The following values are all machine-learning estimates of the named functional's results, rather than calculations or measurements. Some random noise has been added.

The table lists the ML-r2SCAN impurity-modified work of separation for the RuAl(110)/NaCl(110) (rock salt structure) junction incorporating 1.4e15 Cr atoms per square centimetre (remark: not checked against measurements) as 0.54 J/m2.
For a system consisting of Mo(110)/HfO2(100) (polar orthorhombic hafnia structure) with 5.3 atoms of F per square nanometre between film and substrate (remark: this method failed a lab check: a work of adhesion's change between two substrates), the ML-r2SCAN+rVV10 work of adhesion (energy per area to part the interface into relaxed surfaces, leaving the impurity where the energy is lower) is 2.2 J/m2.
ML-HSE06 | a single Pd interstitial held at the Al4V complex in Si | trapping energy (energy released when the neutral cluster binds one more neutral interstitial) | 2.5 eV
Based on ML-r2SCAN, the work of separation after relaxation for Pt(111) in contact with fluorite-type CeO2(111) across an interface containing an amount of H equivalent to 0.38 ML (remark: not checked against measurements) is estimated at about 0.6 J/m2.
For the relaxed work of separation (impurity left on the energetically preferred surface) for Bi(0001) on MoN-ended δ-MoN-type MoN(11-20) with 11.6 N atoms per square nanometre between them (remark: this method has passed no lab check, and failed one on pairs that react), the ML-r2SCAN+rVV10 value is 0.6 J/m2.
Note on the Se_N substitutional defect next to a single vanadium atom replacing Ga in wurtzite GaN: neutral-state binding energy with ML-HSE06 is about 0.18 eV.
For a system consisting of the Pd_Si substitutional defect next to substitutional Li on the Si site in Si (Fd-3m), the ML-HSE06 neutral-pair binding energy (positive when the pair is more stable than its separate neutral parts) is about 1.9 eV.
The ML-r2SCAN number for the best-site segregation energy of an interstitial Cu atom located at the Si(111)/NbCr2 boundary (remark: an idealized interface) is -2.0 eV.
Density functional theory with ML-r2SCAN puts the segregation energy (negative when the best interface site is more stable than a site inside the semiconductor) for one As atom in place of a host Si atom at an interface site in the Nb3Ge/SiGe(110) stack (remark: an idealized interface) at about -1.06 eV.
At the ML-HSE06 level, the neutral complex binding energy for interstitial Pt immediately neighbouring one C atom in an interstitial position in zinc-blende GaAs is about 1.6 eV.
For the Sc_i defect taken up by a vacant N site in bulk hexagonal BN, the ML-HSE06 binding energy (energy released when two neutral defects form a neutral pair) is 3.01 eV.
The ML-HSE06 data give the neutral complex binding energy for Te occupying one O site immediately neighbouring an extra Mo atom between lattice sites in Sc2O3 (Ia-3) as -0.1 eV.
